Surrogate-model predictions

[ML-estimated HSE] diamond cubic Si in Fd-3m, vanadium in an interstitial position adjacent to O in an interstitial position: binding energy E_b (positive if bound) for (O_{i}-vanadium_{i})⁰ formed from O_{i}⁰ + vanadium_{i}⁰ = 0.66 eV
[ML-predicted HSE06] monoclinic HfO2, Li on the Hf sublattice next to Y on the Hf sublattice (remark: shallow levels aren't counted): transition level above valence band (+1/0) = 0.49 eV
[estimated HSE06] 3C-SiC, complex of the Si vacancy and an extra, interstitial Mn atom (remark: shallow levels aren't counted): transition level above valence band (+1/0) = 1.26 eV
[surrogate HSE06] h-BN, complex of C in place of one B atom and Si in place of one B atom: binding energy (positive if they attract) (C_B(0) + Si_B(-1) → C_B–Si_B(-1)) = 0.36 eV
[ML-HSE06] α-quartz SiO2, boron substituting for silicon paired with a lutetium atom occupying a silicon site (remark: shallow levels aren't counted): transition level for +1/0 relative to the VBM = 0.74 eV
[ML-predicted HSE06] Hf0.5Zr0.5O2 in hafnia's polar orthorhombic form, with Hf and Zr in alternate (001) planes, P on Zr's site next to interstitial F (remark: shallow levels aren't counted): transition level above valence band (0/-2) = 4.47 eV
[ML-estimated HSE06] wurtzite AlN, C_N-N_Al pair (remark: shallow levels aren't counted): +3/+1 level relative to the VBM = 0.42 eV
[ML-estimated HSE06] zincite (ZnO), Ti_Zn-Na_i pair: binding energy evaluated at the conduction band's bottom = -0.33 eV
[estimated HSE06] zinc-blende SiGe, complex of C on the Ge site and a Cr atom at an interstitial site, an ordered alloy (remark: shallow levels aren't counted): position of the +1/0 level above the VBM = 0.64 eV
[ML-estimated HSE06] rutile SnO2, C on the Sn site paired with a C_Sn substitution: energy gain upon C_Sn(+1) + C_Sn(+2) → C_Sn–C_Sn(+3) = 1.57 eV
[estimated HSE06] tetragonal SrTiO3, Sc_Ti substitution beside carbon replacing a strontium atom: binding energy (positive if they attract) (between neutral defects) = 2.15 eV
[estimated HSE06] β-Ga2O3, nearest-neighbour configuration of Be occupying one Ga site and Te at a site normally held by O: neutral complex dissociation energy = 1.7 eV
[ML-predicted HSE06] rutile GeO2, Nb on Ge's site next to Te on O's site: binding energy (positive if they attract) (between neutral defects) = 0.14 eV
[ML-HSE06] hexagonal La2O3, C replacing a La atom beside Ag in place of one La atom (remark: shallow levels aren't counted): transition level above valence band (+2/+1) = 0.62 eV
[estimated DFT-HSE06] cubic diamond (carbon), complex formed by the H interstitial and a substitutional vanadium dopant: complex binding energy for (vanadium_C-H_i)[2+] formed from vanadium_C[1+] + H_i[1+] (energy released on pairing) = 0.09 eV
[estimated HSE06] bixbyite In2O3, Be on In's site next to interstitial Li: binding energy of the pair in charge state 0 = 0.98 eV
[surrogate HSE06] diamond-cubic Ge in Fd-3m, Al_Ge-Te_Ge pair: neutral complex dissociation energy = 1.59 eV
[ML-HSE06] α-Al2O3 in R-3c, Al vacancy beside a C atom occupying an O site (remark: shallow levels aren't counted): distance of the +3/+1 level below the conduction band = 5.79 eV
[ML-HSE06] bixbyite Sc2O3, nearest-neighbor pair of Be in place of one Sc atom and Be in place of one Sc atom: binding energy (positive if they attract) (Be_Sc(0) + Be_Sc(0) → Be_Sc–Be_Sc(0)) = 1.32 eV
[estimated HSE06] wurtzite GaN, As_N-Br_N complex (remark: shallow levels aren't counted): E(+2/0) − E_VBM = 2.87 eV
[ML-predicted r2SCAN] garnet Y3Al5O12, vanadium hopping between interstitial positions, q=+2: migration barrier = 1.16 eV
[ML-HSE06] BeO in P63mc, Ga on the O site paired with a O vacancy in the +1 charge state, wurtzite: migration barrier = 4.49 eV
[ML-predicted HSE06] CuAu-I ordered InGaAs2 in P-4m2, Al atom occupying an In site paired with an As atom occupying a Ga site, an ordered alloy: neutral-state association energy = 0.09 eV
[estimated HSE06] bixbyite Y2O3, gallium at an oxygen site next to tin on the yttrium site (remark: shallow levels aren't counted): -2/-3 charge-state transition energy above the VBM = 5.61 eV